Machine-learning estimates, not calculations

monoclinic HfO2 (P21/c), Ti on Hf's site next to interstitial Na
functional: ML-HSE06
binding energy E_b ((Ti_Hf–Naᵢ)²⁺ from Ti_Hf⁺ + Naᵢ⁺, energy cost of separating the pair): 0.31 eV

B4 ZnO, complex of Mn at an interstitial site and a vacant O site (Mnᵢ–Va_O)
functional: ML-estimated HSE06
binding energy E_b ((Va_O–Mnᵢ)⁺ from Va_O⁰ + Mnᵢ⁺, energy cost of separating the pair): 0.77 eV

theta-Al₂O₃, complex of N at an interstitial site and C on the O site (Nᵢ–C_O)
functional: ML-HSE06
binding energy E_b ((C_O–Nᵢ)⁴⁺ from C_O³⁺ + Nᵢ⁺, energy cost of separating the pair): 2.4 eV

α-quartz GeO2 (P3121), In on Ge's site next to Sn on Ge's site
functional: surrogate HSE06
binding energy E_b (Fermi energy at the conduction band edge, energy cost of separating the pair): -0.1 eV

2H-WSe₂, complex of Si on the W site and Ca on the W site (SiW–CaW)
functional: ML-HSE06
binding energy E_b ((Ca_W–Si_W)²⁻ from Ca_W⁻ + Si_W⁻, energy cost of separating the pair): 0.64 eV

HfZrO4 (Pc), Y on Hf's site next to a vacancy of Hf, an ordered alloy
functional: surrogate HSE06
binding energy E_b (neutral defects, energy cost of separating the pair): 0.86 eV

2H-AlN, complex of Cr at an interstitial site and Ti on the Al site (Crᵢ–Ti_Al)
functional: ML-predicted HSE06
binding energy E_b ((Ti_Al–Crᵢ)⁻ from Ti_Al⁻ + Crᵢ⁰, energy cost of separating the pair): 1.2 eV

monoclinic ZrO₂ (P2₁/c), complex of Fe on the Zr site and As on the O site (FeZr–AsO)
functional: ML-estimated HSE06
binding energy E_b ((As_O–Fe_Zr)⁷⁺ from As_O⁷⁺ + Fe_Zr⁰, energy cost of separating the pair): 1.57 eV